ML estimates for materials that may not exist:

Calculations on TaO₂F (#152) with ML-r2SCAN+rVV10 yield a bulk modulus of 127 GPa. With ML-DFT-PBEsol, we obtain for La5Pd5Zn2 (C2/m) a bulk modulus of 73 GPa. Calculations on Pd₃Pb₂Sb (#194) with ML-DFT (r2SCAN) yield a bulk modulus of 101 GPa. With ML-DFT (r2SCAN), we obtain for ScZr7Se16 (Fm-3m) a bulk modulus of 41.0 GPa. Calculations on Pd6GeBi2 (Immm) with ML-DFT (r2SCAN) yield a bulk modulus of 121 GPa. With ML-DFT (r2SCAN), we obtain for Rb3Ta3W13S32 (P-6) a bulk modulus of 30.6 GPa. Calculations on K₂Mn₂S₃ (#15) with ML-DFT (r2SCAN) yield a bulk modulus of 32.4 GPa. Calculations on MgTiGaGeB4O12 (P1) with ML-r2SCAN+U yield a bulk modulus of 162 GPa.